Surrogate-model predictions

We ran ML-r2SCAN+rVV10 on the P4/mmm FePt(101)/P63/mmc Hf2S(0001) interface and found that its work of interfacial separation is 4.38 J/m2.
When the Pnma PdGe(111)/R-3m SrCN2(11-20) interface is calculated with ML-r2SCAN+rVV10 (remark: this method failed a lab check: work of separation), the work of interfacial separation is 0.95 J/m2.